Output of a DFT surrogate (not simulated directly)

Calculations on In substituting for Zn in ZnGeP2O8 (P3_221, no. 154) with an ML model of the study of a defect (r²SCAN+rVV10, against HSE06's band edges) (remark: further charges may be stable) yield a mid-gap defect formation energy in the most favourable chemical-potential limit of 0.50 eV.